crystal & symmetry & case & method & remark & IP [eV] \\
\hline
UPaPb4Br8Cl8(1 0 1) surface & P21, monoclinic & - & ML-DFT (r2SCAN) & - & 5.44 \\
Tc2Se3O(0 0 1) surface & P-1, triclinic & - & ML-r2SCAN+rVV10 & - & 5.61 \\
Be2InSi2N5(1 0 1) surface & C2, monoclinic & - & ML-DFT (r2SCAN) & - & 5.58 \\
tin monosulfide (SnS) & Pnma, orthorhombic & (1 0 1) facet & ML-r2SCAN+rVV10 & - & 4.80 \\
Cs5Ge2TeS6(1 0 0) surface & P-1, triclinic & - & ML-DFT (r2SCAN) & - & 3.64 \\
NaErTe2 (sodium erbium telluride) & R-3m, rhombohedral & (10-14) facet & ML-DFT (r2SCAN) & 4f levels left out & 5.05 \\
RbBiMgS3 (rubidium bismuth magnesium sulfide) & Cmcm, orthorhombic & (1 3 0) facet & ML-DFT (r2SCAN) & - & 4.86 \\
Hg4MnAl2Te8 (mercury manganese aluminum telluride) & I-4m2, tetragonal & (1 1 2) facet & ML-r2SCAN+rVV10 & - & 5.38 \\
Sr2BiSbO6(21-31) surface & R-3, rhombohedral & - & ML-r2SCAN+rVV10 & - & 4.44 \\
RaAl2F8 (radium aluminum fluoride) & C2/m, monoclinic & (1 0 0) facet & ML-DFT (r2SCAN) & - & 9.26 \\
MgBeCdSe2S & R-3 & (3-2-12) surface & ML-r2SCAN+rVV10 & - & 6.18 \\
Cs2RbTeF(0 0 1) surface & Imma, orthorhombic & - & ML-DFT (r2SCAN) & - & 2.71 \\
ZnIn2SnN4 (zinc indium tin nitride) & Pmn21, orthorhombic & (1 1 0) facet & ML-DFT (r2SCAN) & - & 5.43 \\
Hf8Zr7SbO32(0 1 0) surface & Pc, monoclinic & - & ML-DFT (r2SCAN) & - & 5.65 \\
Pr2SeTe2(0001) surface & P-3m1, trigonal & - & ML-DFT (r2SCAN) & 4f levels left out & 6.13 \\
WNI2Br & P42/mnm & (110) surface & ML-DFT (r2SCAN) & - & 6.08 \\
LaIn3S6 (lanthanum indium sulfide) & I41/amd, tetragonal & (0 0 1) facet & ML-r2SCAN+rVV10 & - & 6.26 \\
BiMn2GeO6 & P21 & (100) surface & ML-DFT (r2SCAN) & - & 4.49 \\
Cr3RbO6 (chromium rubidium oxide) & R-3, rhombohedral & (11-20) facet & ML-r2SCAN+U & - & 4.31 \\
Te3PoS8(0001) surface & R-3m, rhombohedral & - & ML-DFT (r2SCAN) & - & 6.12 \\
thallium periodate (TlIO4) & I41/a, tetragonal & (1 0 3) facet & ML-r2SCAN+rVV10 & - & 7.33 \\
InYP2 (indium yttrium phosphide) & R3m, rhombohedral & (11-20) facet & ML-r2SCAN+rVV10 & - & 4.76 \\
SrCdP4O12(0 1 0) surface & P21/c, monoclinic & - & ML-DFT (r2SCAN) & - & 8.10 \\
LiYS2 (lithium yttrium sulfide) & C2, monoclinic & (0 2 1) facet & ML-DFT (r2SCAN) & - & 5.61 \\